Estimates for ideal, clean interfaces

estimated r2SCAN+rVV10 gives Ta₂N(0001) (P3̄1m) on WSi₂(110) (I4/mmm) a work of separation of 5.32 J/m².

estimated r2SCAN+rVV10 gives TaS₂(0001) (P6₃/mmc) on Te(101̄0) (P3₁21) (remark: this method failed a lab check: work of separation) a work of separation of 0.38 J/m².

estimated r2SCAN+rVV10 predicts that P63/mmc Dy(0001) on Fm-3m Al(111) has a work of separation of 2.48 J/m².

estimated r2SCAN+rVV10 gives R-3m Ba2PCl(0001) on P-3m1 Hf2N2S(0001) a work of separation of 0.4 J/m².

estimated r2SCAN+rVV10 gives Pm-3m HoHg(111) on P6/mmm SrAg5(0001) a work of separation of 2.1 J/m².

estimated r2SCAN+rVV10 predicts that P6/mmm NbB2(11-20) on R-3m PtCoO2(0001) has a work of separation of 6.2 J/m².

estimated r2SCAN+rVV10 gives TaIr₃(110) (Pm3̄m) on Fe(110) (Im3̄m) a work of separation of 5.03 J/m².

estimated r2SCAN+rVV10 gives P-3m1 Sc2C(10-10) on Fm-3m Pt(110) a work of separation of 4.97 J/m².

estimated r2SCAN+rVV10 predicts that NdPt₂(100) (Fd3̄m) on CuBr(100) (F4̄3m) (remark: this method failed a lab check: work of separation) has a work of separation of 2.06 J/m².

estimated r2SCAN+rVV10 gives Pd(111) (Fm3̄m) on ZrRu(110) (Pm3̄m) a work of separation of 4.61 J/m².

estimated r2SCAN+rVV10 predicts that ThIr₅(101̄0) (P6/mmm) on YAlO₃(001) (Pnma) (remark: this method failed a lab check: work of separation) has a work of separation of 2.32 J/m².

estimated r2SCAN+rVV10 predicts that VB₂(101̄1) (P6/mmm) on YScO₃(001) (Pnma) (remark: this method failed a lab check: work of separation) has a work of separation of 1.65 J/m².

estimated r2SCAN+rVV10 predicts that Na₃As(0001) (P6₃/mmc) on SrS(100) (Fm3̄m) has a work of separation of 0.5 J/m².

estimated r2SCAN+rVV10 gives MnPt(110) (P4/mmm) on BaB₂O₄(112̄0) (R3c) (remark: this method failed a lab check: work of separation) a work of separation of 0.86 J/m².

estimated r2SCAN+rVV10 predicts that Pnma Pt2Ge3(100) on I4/mmm Ba2PbO4(110) (remark: this method failed a lab check: work of separation) has a work of separation of 1.58 J/m².

estimated r2SCAN+rVV10 predicts that P42/mnm MgF2(110) on Fm-3m KBr(110) has a work of separation of 0.65 J/m².

estimated r2SCAN+rVV10 gives Nb₂AlC(0001) (P6₃/mmc) on Al(110) (Fm3̄m) a work of separation of 3.71 J/m².

estimated r2SCAN+rVV10 gives I4/mcm W2B(001) on I4/mmm Sr2ZnN2(001) (remark: this method failed a lab check: work of separation) a work of separation of 2.29 J/m².

estimated r2SCAN+rVV10 gives Co₂FeAl(110) (Fm3̄m) on TiB(101) (Pnma) a work of separation of 4.02 J/m².

estimated r2SCAN+rVV10 gives P6/mmm NbAu2(10-10) on Cmce KO(111) (remark: this method failed a lab check: work of separation) a work of separation of 3.65 J/m².

estimated r2SCAN+rVV10 predicts that I-42m V3S(110) on Im-3m K(110) has a work of separation of 0.79 J/m².

estimated r2SCAN+rVV10 predicts that TiB₂(0001) (P6/mmm) on ThRh₃(111) (Pm3̄m) has a work of separation of 5.5 J/m².

estimated r2SCAN+rVV10 gives Ag(100) (Fm3̄m) on Sc₂Se₃(001) (Fddd) (remark: this method failed a lab check: work of separation) a work of separation of 0.89 J/m².

estimated r2SCAN+rVV10 gives Mo₂GaC(0001) (P6₃/mmc) on CoB(001) (Pnma) a work of separation of 6.36 J/m².

estimated r2SCAN+rVV10 gives Fm-3m CaF2(111) on Pm-3m Ca3BiN(110) a work of separation of 0.56 J/m².

estimated r2SCAN+rVV10 gives Fm-3m NbN(100) on P6/mmm TaB2(10-12) a work of separation of 4.02 J/m².

estimated r2SCAN+rVV10 predicts that LaRu₂(100) (Fd3̄m) on MoP(0001) (P6̄m2) has a work of separation of 4.13 J/m².

estimated r2SCAN+rVV10 gives I4/m Ti5Te4(110) on P4mm BaTiO3(210) (remark: this method failed a lab check: work of separation) a work of separation of 1.23 J/m².

estimated r2SCAN+rVV10 predicts that SrSn(010) (Cmcm) on Pd₃Sn(111) (Pm3̄m) has a work of separation of 1.57 J/m².

estimated r2SCAN+rVV10 gives TlErS₂(0001) (R3̄m) on Si₃N₄(0001) (P6₃/m) a work of separation of 0.65 J/m².

estimated r2SCAN+rVV10 gives Na(110) (Im3̄m) on TbMg(111) (Pm3̄m) a work of separation of 0.88 J/m².

estimated r2SCAN+rVV10 predicts that Pm-3m TiIr3(100) on R-3m Bi2GeTe4(0001) (remark: this method failed a lab check: work of separation) has a work of separation of 2.01 J/m².